Surrogate-model predictions

{"formula": "NiAl (110) deposited on BiOI (001)", "xc": "ML-r²SCAN+rVV10", "remark": "this method failed a lab check: work of separation", "work of separation [J/m²]": 0.3}
{"formula": "Cu6Sn5 (100) deposited on Y2Ti2O7 (110)", "xc": "ML-r²SCAN+rVV10", "remark": "this method failed a lab check: work of separation", "work of separation [J/m²]": 0.7}